All values below are estimates from a machine-learned model of what the named method would give, not calculations or measurements. Some random noise has been added.

Property: segregation energy (final minus initial energy as the dopant leaves the semiconductor interior for the best interface site); system: a single Mn interstitial at the boundary between Si(110) and a film of Re (hcp) (remark: an idealized interface); ML-r2SCAN value: -3.5 eV.
ML-r2SCAN predicts the best-site segregation energy (interface minus semiconductor interior) for interstitial Cr at the interface of NbGe2 on Ge(110) (remark: an idealized interface) to be -2.9 eV.
Density functional theory with ML-r2SCAN puts the interface segregation energy (referenced to the dopant inside the semiconductor, negative if the best interface site attracts it) for Sb occupying one Si site at the buried interface of Cr3Si (A15)-covered Si(001) (remark: an idealized interface) at about -0.55 eV.
ML-r2SCAN puts the interfacial segregation energy for the Sn-on-Si substitution where TiAl3 meets Si(001) (remark: an idealized interface) at -0.2 eV.
Entry for Sn substituting for Si at the junction of Sr (fcc) and Si(001) (remark: an idealized interface): ML-r2SCAN dopant segregation energy = -0.9 eV.
For one As atom in place of a host Si atom at the buried interface of PtZn-covered Si(001) (remark: an idealized interface), we find the ML-r2SCAN interfacial segregation energy (energy at the preferred interface site, taking the semiconductor interior as zero) to be -1.25 eV.
With ML-r2SCAN, the energy of segregation (dopant at the optimal interface site minus dopant in the semiconductor) for interstitial Zr at the boundary between SiGe(110) and a film of Cr (remark: an idealized interface) is -1.7 eV.
For a system consisting of one H atom in an interstitial position at the boundary between Si(110) and a film of Pt2Si (remark: an idealized interface), the ML-r2SCAN interface segregation energy (lowest-energy interface site minus semiconductor bulk site) is -1.01 eV.
The ML-r2SCAN functional places the segregation energy (energy change on moving the dopant from inside the semiconductor to its most stable interface site) for an interstitial Cl atom at the interface between CaGe (CrB type) and Si(110) (remark: an idealized interface) at -5.0 eV.
If you need the interfacial dopant segregation energy for interstitial Ti at the buried interface of CoSi2-covered Ge(110) (remark: an idealized interface), ML-r2SCAN gives -3.70 eV.
The table lists the ML-r2SCAN segregation energy (negative when the best interface site is more stable than a site inside the semiconductor) for the Hf_i defect at the junction of VN (rock salt) and Si(001) (remark: an idealized interface) as about -3.4 eV.
The ML-r2SCAN result for the segregation energy per dopant atom of Bi occupying one Si site in the interfacial region of RhGe/Si(001) (remark: an idealized interface) is about -1.5 eV.
For substitutional Ga placed at the Lu-on-SiGe(001) interface (remark: an idealized interface), the segregation energy (minimum dopant energy over interface sites minus its energy within the semiconductor) expected from ML-r2SCAN is about -0.3 eV.
For the Au_i defect where amorphous Y0.8Sr0.2O1.4 meets Si(001) (remark: an idealized interface; a learned potential made the glass), the ML-r2SCAN segregation energy is about -1.7 eV.
